Estimates for ideal, clean interfaces

We ran ML-estimated r2SCAN+rVV10 on the Cu (111)–YF3 (111) interface (remark: this method failed a lab check: a work of adhesion's change between two substrates) and found that its separation work is 0.53 J m-2.